1. TiNbP2 (P4/mmm), Nb and Ti on each other's sites, charge: 0: ML-r2SCAN energy to exchange two nearby atoms 0.07 eV
2. Sr$_{15}$Al$_2$Ge$_5$P$_8$ (R3c), P$_\text{i}$: ML-HSE06 (remark: further charges may be stable) transition level above valence band (0/-1) 0.63 eV
3. CaGa$_3$ON$_3$ (P1), Mg$_\text{Ga}$: an ML model of the study of a defect (r²SCAN, against HSE06's band edges) (remark: further charges may be stable) defect's formation energy in mid-gap, under the growth that favours it 1.42 eV
4. Sb$_2$Ti$_4$O$_{13}$ (C2/c): ML-r²SCAN+rVV10 hole mass 3.02 m_e
5. La$_2$Au$_4$ZnSi$_3$ (P$\bar{4}$m2): ML-r2SCAN formation energy -0.70 eV/atom
6. amorphous Se$_{65}$As$_{27}$S$_8$: an ML model of a learned potential density 4.05 g/cm³
7. amorphous SiO$_2$-Al$_2$O$_3$-La$_2$O$_3$ (molar ratio 67.5:28.5:4): ML-r2SCAN (remark: a learned potential made the glass) formation energy -3.04 eV/atom
8. Ca$_2$CuIn$_8$ (P4/mmm): ML-r2SCAN plasma frequency 5.75 eV
9. monolayer PtS2 on Al(111): ML-r²SCAN+rVV10 unrelaxed work of separation 0.77 J/m²
10. orthorhombic BaGeO$_3$ (001) covered by cubic SrTe (100): ML-r²SCAN+rVV10 with HSE06 band edges valence offset (film less substrate) 3.32 eV
11. Ba$_2$GaN$_2$ (C2/m): ML-r2SCAN shear modulus 20.9 GPa
12. ZnGaAgHgTe2S2 (P3m1): ML-HSE06 estimated band gap 0.18 eV
13. Y$_3$Ag$_3$Bi$_4$ (I$\bar{4}$3d), V$_\text{Bi}$: ML-DD-RSH-CAM (remark: further charges may be stable) transition level above valence band (+1/0) 0.48 eV
14. amorphous Te$_{83}$Mg$_{17}$: ML-r²SCAN+rVV10 (remark: a learned potential made the glass) formation energy -0.14 eV/atom
15. Hg0.6875Cd0.3125Te/Hg0.5Cd0.5Te on CdTe(001): ML-HSE06 with spin–orbit coupling (remark: this method failed a lab check) hole barrier from the first layer into the second 0.08 eV
16. CrZrGeO$_6$ (P4$_2$nm): ML-r²SCAN+U hole mass 2.66 m_e
17. amorphous Si$_{43}$Se$_{38}$Te$_{19}$: ML-r²SCAN+rVV10 (remark: a learned potential made the glass) formation energy -0.18 eV/atom
18. La$_3$AcO$_3$N$_2$ (0 1 0) surface (Pnma), from the bulk band edges: ML-r2SCAN ionization potential 2.68 eV
19. Ag2Pb2US6 (C2/m): ML-HSE06 electronic permittivity 7.95
20. amorphous S$_{39}$W$_{32}$Sb$_{15}$Ge$_{14}$: ML-r²SCAN+rVV10 (remark: a learned potential made the glass) formation energy -0.20 eV/atom
21. amorphous SiO$_2$-Lu$_2$O$_3$ (molar ratio 75.8:24.2): ML-r²SCAN with HSE06's shift (remark: a learned potential made the glass; this method failed a lab check) estimated Tauc gap 6.26 eV
22. VRhIr$_2$ (Ama2): ML-PBEsol with spin–orbit coupling resistivity at 300 K 18.3 μΩ cm
23. ordered Cd$_{0.125}$Zn$_{0.875}$Se (F$\bar{4}$3m), In$_\text{Cd}$: ML-HSE06 (remark: further charges may be stable) transition level above valence band (+1/0) 2.20 eV
24. monolayer GaTe on In(001): ML-r²SCAN+rVV10 with HSE06 band edges (remark: this method failed a lab check) electron barrier 0.51 eV